Surrogate-model predictions

* Fm-3m Ir(110) on R-3c Ni3C(10-14): ML-predicted r2SCAN+rVV10 work of separation (WoS) 5.5 J/m2